At the ML-r2SCAN+rVV10 with HSE06 band edges level, trigonal PdTe₂ (0001)/orthorhombic Zn₂SnO₄ (001) [spinel (100)] (remark: this method failed a lab check) shows an n-type Schottky barrier of 0.8 eV. At the ML-DFT (r2SCAN) level, a (110) slab of Ca₃Pt₄Ga₄ (I-43m, #217) shows a work function φ of 3.1 eV.